Machine-learning estimates, not calculations

cubic diamond (C), substitutional beryllium atom adjacent to vanadium in an interstitial position / ML-predicted HSE / E_bind (Be_C[2−] + vanadium_i[+] → (Be_C–vanadium_i)[−], positive means attraction): 3.72 eV
wurtzite AlN, Sn_Al-Fe_i complex / ML-estimated HSE06 / pair binding energy for a Fermi level at the conduction band's bottom: 0.75 eV
4H-SiC (P63mc), nearest-neighbor pair of interstitial Mn and N substituting for C / ML-HSE06 / charge-conserving binding energy for N_C(+1) + Mn_i(+2) → N_C–Mn_i(+3): -0.98 eV
monoclinic HfO2, vacancy of O next to interstitial K / ML-predicted HSE06 / binding energy (attraction positive) for v_O(-1) + K_i(+1) → v_O–K_i(0): 1.16 eV
beta-Ga2O3 (C2/m), Mg_Ga-Ta_Ga complex / ML-HSE06 / binding energy (positive if they attract) (Mg_Ga(0) + Ta_Ga(+2) → Mg_Ga–Ta_Ga(+2)): 0.34 eV
wurtzite GaN, one Cu atom in an interstitial position adjacent to substitutional Fe on the Ga site / ML-estimated HSE06 / neutral-state association energy: 1.64 eV
zinc-blende SiGe (F-43m), Cr_i defect directly beside a single Hf atom replacing Ge, an ordered alloy / ML-predicted HSE06 (remark: shallow levels aren't counted) / transition level above valence band (+2/+1): 0.14 eV
In0.5Ga0.5As, with In and Ga in alternate (001) planes (the real alloy is mostly random), complex of Be in place of one Ga atom and substitutional Fe on the In sublattice / ML-predicted HSE06 / binding energy (attraction positive) for Be_Ga(-1) + Fe_In(0) → Be_Ga–Fe_In(-1): -0.02 eV
fcc Au, Zr_Au + V_Au complex / estimated r2SCAN / long-range migration barrier: 1.11 eV
MgO (Fm-3m), B_Mg substitution paired with sulfur replacing an oxygen atom / ML-predicted HSE06 / stabilization energy of the pair in B_Mg(-1) + S_O(0) → B_Mg–S_O(-1): 1.72 eV
HfSiO4 (I41/amd), Sc_Hf-V_Hf complex / ML-estimated HSE06 / fixed-charge binding energy for Sc_Hf(-1) + v_Hf(0) → Sc_Hf–v_Hf(-1): 0.07 eV
rutile GeO2, N_i defect paired with the Mg_Ge substitutional defect at nearest-neighbour distance / ML-estimated HSE06 / energy lowering upon pairing, Mg_Ge(-2) + N_i(0) → Mg_Ge–N_i(-2): 0.37 eV
zinc-blende GaP, interstitial Ru atom in the +2 charge state / ML-predicted r2SCAN / migration barrier: 1.36 eV
ZrO2, Au interstitial [+3], tetragonal / ML-estimated HSE06 / migration barrier: 2.38 eV
fluorite CaF2, Mo on Ca's site next to Na on Ca's site / ML-HSE06 / reaction energy gain for Mo_Ca(+2) + Na_Ca(-1) → Mo_Ca–Na_Ca(+1): 0.89 eV
h-BN, La_B substitution paired with S substituting for N / ML-estimated HSE06 / energy released by the reaction La_B(+1) + S_N(+1) → La_B–S_N(+2): 0.08 eV
zinc-blende InP (F-43m), interstitial Cr next to interstitial Li / surrogate HSE06 / complex binding energy, Cr_i(+1) + Li_i(+1) → Cr_i–Li_i(+2): -0.13 eV
θ-Al2O3, Te substituting for O paired with interstitial O at nearest-neighbour distance / ML-predicted HSE06 (remark: shallow levels aren't counted) / +3/+2 level, VBM-referenced: 0.66 eV
Y2O3 (Ia-3), zinc hopping via vacancies, bixbyite, on Y's site, paired with a vacancy of Y, charge -3 / ML-estimated r2SCAN / diffusion barrier: 2.23 eV
β-Si3N4, Y in place of one Si atom paired with an extra, interstitial O atom / ML-estimated HSE06 (remark: shallow levels aren't counted) / ε(-1/-2) referenced to the valence band edge: 3.33 eV
α-quartz SiO2, Ba-on-Si substitution as a nearest neighbour of the Zn-on-Si substitution / estimated HSE06 / binding energy of the -1 complex: 2.12 eV
wurtzite ZnO (P63mc), nearest-neighbour pair of a single Mg atom replacing Zn and one Be atom in place of a host Zn atom / ML-estimated HSE06 (remark: shallow levels aren't counted) / ε(+1/0) referenced to the valence band edge: 0.13 eV
hexagonal La2O3 (P-3m1), one W atom in place of a host La atom and an empty O lattice site side by side / ML-predicted HSE06 (remark: shallow levels aren't counted) / -4/-5 ionization level above the VBM: 5.29 eV
diamond-cubic Ge (Fd-3m), substitutional B on the Ge site immediately neighbouring the Zn-on-Ge substitution / estimated HSE06 / binding energy of the pair in charge state -3: -0.6 eV